Note: every value here is a machine-learned estimate of the named method's result; none was calculated or measured. Some random noise has been added.

Method: estimated HSE06; property: total binding energy (fully separated minus clustered, neutral charge states throughout); structure: a vacancy decorated with three As and one Mg on adjacent substitutional sites in Si; value: about 7.5 eV.
For the relaxed separation work (lower of the values for leaving the impurity on the film or on the substrate) for the Ag(001)/rock salt-type TiN(001) interface after the addition of an amount of Cl equivalent to 0.40 ML (remark: not checked against measurements), the estimated r2SCAN value is 0.5 J/m².
Here the relaxed work of separation for the Pt(111)/Li2SiO3(100) (lithium metasilicate structure) interface after the addition of S at 9.1 atoms per nm² (remark: this method failed a lab check: a work of adhesion's change between two substrates) is given by estimated r2SCAN+rVV10 as about 0.40 J/m².
When one B atom in an interstitial position bound to a cluster of two Bi substituted next to a vacancy in silicon is treated with estimated HSE06, the interstitial binding energy (relative to the existing neutral cluster and a distant neutral interstitial, positive if bound) is about 5.1 eV.
What does estimated HSE06 give for the association energy (energy released on pairing, with all species neutral) of a single Sb atom replacing S and the Pd interstitial side by side in ZnS (F-43m)? about 2.7 eV.
When the Zn_i defect at the Ni2Si/Ge(111) interface (remark: an idealized interface) is treated with estimated r2SCAN, the interfacial segregation energy is -2.43 eV.
For the nearest-neighbour pair of Au on the Ge sublattice and Co occupying one Ge site in GeO2 (P3121), estimated HSE06 gives the pair binding strength (energy by which the neutral pair lies below its separate neutral constituents) as 2.2 eV.
Based on estimated r2SCAN+rVV10, the relaxed interfacial work of separation for the Pd(111)/VB(111) (CrB structure) boundary decorated with 5.7 Zr atoms per square nanometre (remark: this method has passed no lab check, and failed one on pairs that react) is estimated at 3.62 J/m2.
With estimated r2SCAN, the relaxed separation energy per unit area for the Ta(110)/baddeleyite-type HfO2(-111) interface with N at 1/3 monolayer coverage (remark: not checked against measurements) is about 1.3 J/m2.
In the case of substitutional Al at the plane of contact between Ta and SiGe(110) (remark: an idealized interface), the bulk-to-interface transfer energy (dopant energy at the best interface site minus that in the semiconductor) from estimated r2SCAN is -1.1 eV.
Next is a complex of one Re atom in place of a host Zn atom and an empty O lattice site at nearest-neighbour separation in crystalline InGaZnO4, with Ga and Zn ordered in rows, where estimated HSE06 puts the pair binding energy (energy of the isolated neutral defects minus that of the neutral pair) at 0.4 eV.
The value we adopt for the estimated r2SCAN work of separation (relaxed separated slabs minus the joined interface, per unit area, with the impurity on its preferred side) of rock salt-type ZrN(001) covered first with F at a coverage of 0.58 ML and then with Li(110) (remark: not checked against measurements) is 1.2 J/m².
For an overlayer of AgMg(110) on IrO2(100) (rutile structure) with 8.3e14 Si atoms per square centimetre at the buried interface (remark: this method has passed no lab check, and failed one on pairs that react), we find the estimated r2SCAN+rVV10 film-substrate work of separation (including relaxation, with the impurity remaining on the surface where it is more stable) to be 2.2 J/m².
For reference, the estimated HSE06 defect-defect binding energy for a complex of interstitial Nb and substitutional O on the Ge site at nearest-neighbour separation in SiGe, ordered as zinc blende (the real alloy is random) (remark: all defects neutral) is 2.3 eV.
